Rough figures, taken from calculations and perturbed at random

CuAu-I ordered InGaAs2 (P-4m2), S on As's site next to a vacancy of In, an ordered alloy by approximate HSE06 hybrid DFT -> transition level below conduction band (-1/-2) -0.03 eV
diamond cubic silicon (Fd-3m), pair made of a C interstitial and an As substitutional by approximate HSE06 hybrid DFT (remark: at or just beyond a band edge in HSE06) -> transition level below conduction band (+2/+1) 1.04 eV